Predictions of a model fitted to DFT for known or invented materials (not calculations):

- Cd on AlGaN2(000-1): ML-r²SCAN with HSE06 band edges (remark: this method failed a lab check) electron barrier 3.0 eV
- PtBi$_{2}$/AlGaN$_{2}$ (10-10) interface: ML-r²SCAN with HSE06 band edges (remark: this method failed a lab check) electron barrier 2.1 eV
- TaNi$_{2}$/Si (001) interface: ML-r²SCAN with HSE06 band edges (remark: this method failed a lab check) electron barrier 0.5 eV
- La$_{2}$Sb/AlGaAs$_{2}$ (001) interface: ML-r²SCAN with HSE06 band edges (remark: this method failed a lab check) electron barrier 0.5 eV
- TaNi2 on InAs(001): ML-r²SCAN with HSE06 band edges (remark: this method failed a lab check) electron barrier -0.3 eV
- Rh2Si on ZnO(10-10): ML-r²SCAN with HSE06 band edges (remark: this method failed a lab check) electron barrier -0.1 eV
- GdSi2 on GaN(0001): ML-r²SCAN with HSE06 band edges (remark: this method failed a lab check; 4f levels left out) electron barrier 0.5 eV
- Re2P on Ge(110): ML-r²SCAN with HSE06 band edges (remark: this method failed a lab check) electron barrier 0.5 eV
- MoP/SiGe (110) interface: ML-r²SCAN with HSE06 band edges (remark: this method failed a lab check) electron barrier 0.6 eV
- Lu5Si3 on InAs(001): ML-r²SCAN with HSE06 band edges (remark: this method failed a lab check) electron barrier -0.6 eV
- YAs/AlGaN$_{2}$ (0001) interface: ML-r²SCAN with HSE06 band edges (remark: this method failed a lab check) electron barrier 1.4 eV
- Nb$_{3}$Ir/GaN (10-10) interface: ML-r²SCAN with HSE06 band edges (remark: this method failed a lab check) electron barrier 0.8 eV
- InP3 on CdS(10-10): ML-r²SCAN with HSE06 band edges (remark: this method failed a lab check) electron barrier 0.4 eV
- PtGe/diamond (001) interface: ML-r²SCAN with HSE06 band edges (remark: this method failed a lab check) electron barrier 4.6 eV
- InP$_{3}$/GaN (0001) interface: ML-r²SCAN with HSE06 band edges (remark: this method failed a lab check) electron barrier 0.6 eV
- NiSi/H-terminated diamond (110) interface: ML-r²SCAN with HSE06 band edges (remark: this method failed a lab check) electron barrier 4.9 eV
- V3Pd on GaP(110): ML-r²SCAN with HSE06 band edges (remark: this method failed a lab check) electron barrier 1.1 eV
- ScNi2 on diamond(111): ML-r²SCAN with HSE06 band edges (remark: this method failed a lab check) electron barrier 4.1 eV
- TiRh$_{3}$/6H-SiC (0001) interface: ML-r²SCAN with HSE06 band edges (remark: this method failed a lab check) electron barrier 1.3 eV
- TaGe$_{2}$/GaN (000-1) interface: ML-r²SCAN with HSE06 band edges (remark: this method failed a lab check) electron barrier 0.7 eV
- YRh$_{5}$/AlGaAs$_{2}$ (110) interface: ML-r²SCAN with HSE06 band edges (remark: this method failed a lab check) electron barrier 0.9 eV
- Rh$_{2}$P/Si (001) interface, with interfacial Er: ML-r²SCAN with HSE06 band edges (remark: this method failed a lab check; 4f levels left out) electron barrier 0.4 eV
- Ta$_{2}$AlC/Si (001) interface: ML-r²SCAN with HSE06 band edges (remark: this method failed a lab check) electron barrier 0.3 eV
- LuSi/diamond (001) interface: ML-r²SCAN with HSE06 band edges (remark: this method failed a lab check) electron barrier 4.3 eV
- PtBi$_{2}$/AlGaAs$_{2}$ (110) interface: ML-r²SCAN with HSE06 band edges (remark: this method failed a lab check) electron barrier 1.0 eV
- Hf$_{2}$Ga/InGaAs$_{2}$ (001) interface: ML-r²SCAN with HSE06 band edges (remark: this method failed a lab check) electron barrier -0.1 eV
- ZrNi$_{2}$Si$_{2}$/β-Ga$_{2}$O$_{3}$ (001) interface: ML-r²SCAN with HSE06 band edges (remark: this method failed a lab check) electron barrier 0.2 eV
- ZrCr$_{2}$/β-Ga$_{2}$O$_{3}$ (001) interface: ML-r²SCAN with HSE06 band edges (remark: this method failed a lab check) electron barrier 0.1 eV
- La$_{5}$Si$_{3}$/CdZnTe$_{2}$ (110) interface: ML-r²SCAN with HSE06 band edges (remark: this method failed a lab check) electron barrier 0.2 eV
- Ta$_{2}$Ni/InP (110) interface: ML-r²SCAN with HSE06 band edges (remark: this method failed a lab check) electron barrier 0.4 eV
- LaCu$_{2}$/ZnO (000-1) interface: ML-r²SCAN with HSE06 band edges (remark: this method failed a lab check) electron barrier -0.1 eV
- Mg$_{2}$Er/SiGe (110) interface: ML-r²SCAN with HSE06 band edges (remark: this method failed a lab check; 4f levels left out) electron barrier 0.5 eV